crystal & space group & method & stiffness coefficient c44 [GPa] \\
\hline
Mo2Bi2CrN8 & Amm2 & ML-r²SCAN+U & 32.2 \\
FrLiF2 & C2/c & ML-r2SCAN meta-GGA & 11.5 \\
Ir4HfSrSi4 & P4/mmm & ML-r2SCAN meta-GGA & 98.5 \\
Tc2ScCa & C2 & ML-r2SCAN meta-GGA & 28.6 \\
Zr2CaScSb2 & I4mm & ML-r2SCAN meta-GGA & 35.1 \\
Rh3ZrSc2 & P4/mmm & ML-r2SCAN meta-GGA & 47.9 \\
SnSbZrS3 & P21/m & ML-r2SCAN meta-GGA & 16.4 \\
Lu2Na2Sr3O5S2 & I4/mmm & ML-r2SCAN meta-GGA & 30.2 \\